Estimates for ideal, clean interfaces

PdSb$_2$(110) covered by rock-salt NbN(100) by ML-r²SCAN+rVV10 → work of separation (WoS) 1.52 J/m²